A machine-learned model estimated all of the following values to approximate the stated functional; they are not calculations or measurements. Some random noise has been added.

Property: work of separation (relaxed separated slabs minus the joined interface, per unit area, with the impurity on its preferred side); system: the Ti(0001)/LaScO3(010) (orthorhombic perovskite structure) interface after the addition of N impurities at 7.1e14 cm⁻² (remark: this method failed a lab check: a work of adhesion's change between two substrates); ML-r2SCAN+rVV10 value: about 2.4 J/m².
Within ML-r2SCAN, the relaxed adhesion energy (work per area to split the interface, minimized over which surface keeps the impurity) for a film of Ag(001) on polar orthorhombic hafnia-type HfO2(210) with Cr at 1/3 monolayer coverage at the interface (remark: not checked against measurements) comes to 1.12 J/m2.
The ML-r2SCAN prediction for the relaxed adhesion energy (work per area to split the interface, minimized over which surface keeps the impurity) of Ru(0001) on Si-ended X1 oxyorthosilicate-type La2SiO5(010) with 1.3e15 Zr atoms per square centimetre where the two meet (remark: not checked against measurements) is about 1.6 J/m2.
The value we adopt for the ML-r2SCAN relaxed work of separation (impurity left on the energetically preferred surface) of Pt(111) on ReO3(110) (rhenium trioxide structure) with N at 10.1 atoms per nm² between them (remark: not checked against measurements) is about 0.0 J/m².
We consider the interface between Ir(111) and rock salt-type TiN(110) containing 11.1 atoms of C per square nanometre (remark: not checked against measurements), for which the ML-r2SCAN relaxed separation work (lower of the values for leaving the impurity on the film or on the substrate) is 3.6 J/m².
The short answer is that the ML-r2SCAN+rVV10 separation energy per unit area (after relaxation, impurity kept on the side that minimizes the energy) for the Mo(110)/ZrN(110) (rock salt structure) junction incorporating F at 2/3 monolayer coverage (remark: this method has passed no lab check, and failed one on pairs that react) is about 0.7 J/m2.
Going by ML-r2SCAN, the relaxed work of separation (impurity left on the energetically preferred surface) for the Nb(110)/LiF(110) (rock salt structure) interface with H at a coverage of 0.56 ML (remark: not checked against measurements) should be 0.27 J/m².
If ML-r2SCAN+rVV10 is used for Al(001) deposited over an amount of C equivalent to 1.08 ML on TiSi2(001) (C49 structure) (remark: this method has passed no lab check, and failed one on pairs that react), the resulting relaxed separation work (lower of the values for leaving the impurity on the film or on the substrate) is 1.3 J/m2.
Entry for the Ag(111)/Ti-ended 211 MAX-type Ti2SC(0001) junction incorporating 9.7 atoms/nm² of N (remark: not checked against measurements): ML-r2SCAN relaxed separation work (lower of the values for leaving the impurity on the film or on the substrate) = 0.7 J/m².
We consider Pt(111) on B-ended ReB2(0001) (rhenium diboride structure) with Cl at 0.86 monolayer coverage where the two meet (remark: this method has passed no lab check, and failed one on pairs that react), for which the ML-r2SCAN+rVV10 work of separation after relaxation is about 1.5 J/m².
Here the relaxed work of separation (impurity left on the energetically preferred surface) for TiN(001) in contact with TaN(10-11) (ε-TaN structure) across an interface containing 1/3 ML of H (remark: this method has passed no lab check, and failed one on pairs that react) is given by ML-r2SCAN+rVV10 as 1.4 J/m2.
If ML-r2SCAN is used for the Os(0001)/rutile-type GeO2(110) interface with B at 2/3 monolayer coverage (remark: not checked against measurements), the resulting work of separation (relaxed, with the impurity staying on whichever surface gives the lower energy) is 1.6 J/m².
The value we adopt for the ML-r2SCAN work of separation (relaxed separated slabs minus the joined interface, per unit area, with the impurity on its preferred side) of the TiAl(101)/BeAl2O4(101) (olivine structure) interface after the addition of a sheet density of 1.2e15 Si atoms per cm² (remark: not checked against measurements) is 1.0 J/m².
Checked the ML-r2SCAN separation energy per unit area (after relaxation, impurity kept on the side that minimizes the energy) for an overlayer of Cu(111) on Mo2N(001) (anti-anatase structure) with Cl at 0.40 monolayer coverage at the buried interface (remark: not checked against measurements) and got about 0.24 J/m².
ML-r2SCAN | the interface between Li(110) and rock salt-type HfC(110) containing O at 1 monolayer coverage (remark: not checked against measurements) | relaxed interfacial work of separation | 1.9 J/m2
In this work, the relaxed work of separation for TiN(001)/rock salt-type MgO(110) with F impurities at 5.4e14 cm⁻² between film and substrate (remark: this method failed a lab check: a work of adhesion's change between two substrates) at the ML-r2SCAN+rVV10 level is about 1.6 J/m2.
